Neural-network predictions for possibly hypothetical materials.

Q: What does ML-r²SCAN give for the (100) Na$_2$CdGeO$_4$ surface in I-4, #82 (from the bulk band edges)?
A: The ionization energy is 6.8 eV.

Q: What does ML-HSE06 give for the (001) CaIrO3-type ZnGeO$_3$ surface (from the bulk band edges)?
A: The ionization energy is 8.5 eV.

Q: What does ML-HSE06 give for the (100) surface of Cd2BiGaS5 in Pnma (from the bulk band edges)?
A: The ionization energy is 6.9 eV.

Task: estimate the ML-r²SCAN result for the (112) surface of Cs2KScF6 in I4/m (from the bulk band edges).
Answer: ionization energy 8.3 eV

Task: estimate the ML-HSE06 result for the (011) RbHSi$_2$O$_5$ surface in Pnma, #62 (from the bulk band edges).
Answer: ionization energy 7.3 eV

Task: estimate the ML-r²SCAN result for the (001) NaHSeSnF$_4$ surface in P2$_1$, #4 (from the bulk band edges).
Answer: ionization energy 6.2 eV

Task: estimate the ML-HSE06 result for the (001) NiSbO(PO$_4$)$_2$ surface in Pnma, #62 (from the bulk band edges).
Answer: ionization energy 9.6 eV

Task: estimate the ML-r2SCAN+U result for the (311) Ni$_2$SnO$_4$ surface in Fd-3m, #227 (from the bulk band edges).
Answer: ionization energy 6.0 eV

Task: estimate the ML-HSE06 result for the (001) surface of Ga(SO4)Cl in C2/c (from the bulk band edges).
Answer: ionization energy 9.8 eV

Task: estimate the ML-HSE06 result for the (0001) Mg$_2$FeCoF$_8$ surface in R-3m, #166 (from the bulk band edges).
Answer: ionization energy 6.6 eV

Q: What does ML-r2SCAN+U give for the (110) LaCoO$_3$ surface in Pm-3m, #221 (from the bulk band edges)?
A: The ionization energy is 6.1 eV.

Task: estimate the ML-r²SCAN result for the (110) surface of ScNiSb in F-43m (from the bulk band edges).
Answer: ionization energy 4.0 eV

Task: estimate the ML-r2SCAN+rVV10 result for the (100) ordered In$_{0.75}$Ga$_{0.25}$P surface in P-43m, #215 (from the bulk band edges).
Answer: ionization energy 5.0 eV

Q: What does ML-HSE06 give for the (10-1) Ra$_2$MgO$_3$ surface in C2/c, #15 (from the bulk band edges)?
A: The ionization energy is 4.0 eV.

Task: estimate the ML-r2SCAN+U result for the (112) Ba$_2$CrF$_6$ surface in P2$_1$/c, #14 (from the bulk band edges).
Answer: ionization energy 4.2 eV

Q: What does ML-HSE06 give for the (101) surface of AgSbOS in P21 (from the bulk band edges)?
A: The ionization energy is 5.6 eV.

Task: estimate the ML-r²SCAN result for the (0001) CsK$_2$TbV$_2$O$_8$ surface in P-3m1, #164 (from the bulk band edges) (remark: 4f levels left out).
Answer: ionization energy 6.2 eV

Task: estimate the ML-r2SCAN+U result for the (101) SmFeO$_3$ surface in Pnma, #62 (from the bulk band edges) (remark: 4f levels left out).
Answer: ionization energy 5.5 eV

Task: estimate the ML-r2SCAN+rVV10 result for the (112) Bi$_2$I$_4$O$_{13}$ surface in P2$_1$2$_1$2$_1$, #19 (from the bulk band edges).
Answer: ionization energy 6.8 eV

Task: estimate the ML-r²SCAN result for the (10-3) SbCNS$_3$F$_6$ surface in P-1, #2 (from the bulk band edges).
Answer: ionization energy 7.4 eV

Q: What does ML-HSE06 give for the (100) WO(CrO$_4$)$_2$ surface in P2$_1$/c, #14 (from the bulk band edges)?
A: The ionization energy is 9.5 eV.

Q: What does ML-HSE06 give for the (011) Sr$_3$Cu$_2$Mo$_4$O$_{16}$ surface in P-1, #2 (from the bulk band edges)?
A: The ionization energy is 6.0 eV.

Task: estimate the ML-r²SCAN result for the (110) In$_4$CO$_4$ surface in Cmc2$_1$, #36 (from the bulk band edges).
Answer: ionization energy 5.6 eV

Task: estimate the ML-r²SCAN result for the (100) surface of Ca2GeO4 in Fd-3m (from the bulk band edges).
Answer: ionization energy 6.9 eV